the a-SiO2/a-HfO2 heterostructure with a ternary oxide interlayer of 50 cation% Na and 50 cation% Sm was studied in ML-r²SCAN (remark: a learned potential made the glass; this method failed a lab check; the HfO2 is largely crystalline), where its threshold shift equals -1.118 V. P2/c ZnWO4(010) on P213 PdGa(100), fit 3 was studied in ML-r2SCAN+rVV10 (remark: this method failed a lab check), where its work of separation equals 0.82 J/m². rhombohedral Bi2Te2S [R-3m, rhombohedral] was studied in ML-HSE06 with spin-orbit coupling where it matters, where its mean electron mass equals 0.126 electron masses. monoclinic ScSn2Bi3 [Cm, monoclinic] was studied in ML-r2SCAN+rVV10, where its predicted band gap equals 0.00 eV. AlxGa1−xAs (x = 0.75)/InxGa1−xAs (x = 0.75) (substrate: GaAs(001)) was studied in ML-HSE06+SOC (remark: this method failed a lab check), where its electron barrier from the first layer into the second equals -0.80 eV. Within ML-r²SCAN, orthorhombic Zr5AsS4 [Immm, orthorhombic] is found to have an energy of formation of -1.62 eV per atom. Within ML-r2SCAN+rVV10, a (111) slab of cubic Ba2HgIrO6 [Fm-3m, cubic] is found to have an ionization potential of 4.65 eV. Within an ML model of the study of adsorption in HSE06+D4 (starting from r2SCAN's structures), a (110) slab of cubic Fe2BeAl [Fm-3m, cubic] is found to have an adsorption energy of CO by HSE06+D4 of -2.23 eV. trigonal MgZnCoF6 [P-31c, trigonal] was studied in ML-r2SCAN+U, where its mean electron mass equals 32 electron masses. Within ML-r²SCAN, a (001) slab of tetragonal CuBiTe2 [P-4m2, tetragonal] is found to have a surface energy of 0.17 J/m². Within ML-r2SCAN+rVV10 with HSE06 band edges, a Fe3Al2Si4(010) (Cmcm)/LaCuO2(01-12) (R-3m) Schottky contact (remark: this method failed a lab check) is found to have an electron barrier of 1.13 eV. Within ML-HSE06, tetragonal Zr3TiO8 [I-42m, tetragonal] is found to have an electronic permittivity of 4.85.